A fitted model's guesses for known or invented materials

Sr$_{3}$V$_{2}$O$_{8}$(0001)/BaAl$_{2}$O$_{4}$(0001), fit 2 / ML-r2SCAN+rVV10 with HSE06 band edges / barrier height for holes going from Sr$_{3}$V$_{2}$O$_{8}$ to BaAl$_{2}$O$_{4}$ -0.22 eV
Li$_{3}$In$_{2}$P$_{3}$O$_{12}$(01$\bar{1}$1) (#154), from the bulk band edges / ML-r2SCAN / VBM depth below vacuum 7.61 eV
non-crystalline SiO$_{2}$–Nb$_{2}$O$_{5}$–B$_{2}$O$_{3}$ (76.5 mol% SiO$_{2}$, 16.7 mol% Nb$_{2}$O$_{5}$, 6.8 mol% B$_{2}$O$_{3}$) / ML-r2SCAN+rVV10 (remark: a learned potential made the glass) / elastic modulus (E) 54 GPa
MgPdF$_{6}$ (#2) / ML-PBEsol+U (remark: without LO-TO splitting) / highest Γ-point phonon frequency 612 cm^-1
Ba$_{2}$O$_{4}$(201) (#12), from the bulk band edges / ML-HSE06 / VBM depth below vacuum 4.87 eV
Ti2Ga3 on SiGe(110) / ML-r2SCAN with HSE06 band edges (remark: this method failed a lab check) / barrier height Φ$_{Bn}$ 0.56 eV
non-crystalline P$_{2}$O$_{5}$–CaO–La$_{2}$O$_{3}$–BaO (32.8 mol% P$_{2}$O$_{5}$, 34.3 mol% CaO, 16.4 mol% La$_{2}$O$_{3}$, 16.4 mol% BaO) / ML-r2SCAN with HSE06's shift (remark: a learned potential made the glass; this method failed a lab check) / predicted optical gap E$_{opt}$ from Tauc extrapolation 6.43 eV
NiYGe$_{3}$ (#107) / ML-r2SCAN / electrical resistivity at 300 K 25.1 micro-ohm cm
I4/mcm AgAuF4(110) on R3m InGaZnO4(11-20) / ML-r2SCAN+rVV10 with HSE06 band edges / barrier height for holes going from AgAuF$_{4}$ to InGaZnO$_{4}$ -0.11 eV
Pd$_{14}$Mo$_{3}$FeGa$_{7}$Lu$_{7}$(001) (#59) / ML-r2SCAN / work function 4.00 eV
Mo$_{2}$B–ZnSe(110) interface / ML-r2SCAN / interface energy E$_{int}$ 1.80 J/m^2
ZrSc$_{6}$O$_{12}$(0001) (#148) / ML-r2SCAN / work function 6.64 eV
Sb4TeSe5 (R-3m), at 300 K / ML-r2SCAN / isotopically pure lattice thermal conductivity 1.17 W/(m K)
Zn$_{5}$Ge$_{2}$ (#160) / ML-r2SCAN / predicted E$_{gap}$ 0.00 eV
GaZnAgTe$_{3}$ (#8), point defect Li$_{\mathrm{Zn}}$ / ML-r2SCAN+rVV10 with HSE06 band edges (remark: further charges may be stable) / acceptor ionization energy (0/-1) 0.04 eV
AuAlTe2 (I-42d), (101) surface / ML-r2SCAN+rVV10 / VBM depth below vacuum 5.14 eV
Fm-3m CaS(100) on Fm-3m ScN(100) / ML-r2SCAN+rVV10 with HSE06 band edges / barrier height for holes going from CaS to ScN -1.30 eV
Ti$_{2}$SiGeMo (#6) / ML-r2SCAN / Drude plasma frequency 2.65 eV
Ag(001)/wurtzite-structured AlN(10$\bar{1}$0) stack / ML-r2SCAN+rVV10 with HSE06 band edges / barrier height Φ$_{Bn}$ 3.14 eV
ZrH$_{2}$(101) grown on Nb$_{2}$O$_{5}$(100), fit 2 / ML-r2SCAN+rVV10 (remark: this method failed a lab check) / work per unit area to separate the interface into two free surfaces 1.74 J/m^2
beta-Al$_{9}$Mn$_{3}$Si / ML-r2SCAN / average linear thermal expansivity at T = 300 K 12.8 ppm/°C
Ti$_{6}$Sb$_{2}$Al (#189) / ML-r2SCAN / formation energy per atom -0.49 eV/atom
CeTeF (#129) / ML-r2SCAN / effective mass (holes) 3.4 mₑ
AuTi$_{3}$O (#221) / ML-r2SCAN / Drude plasma frequency 3.10 eV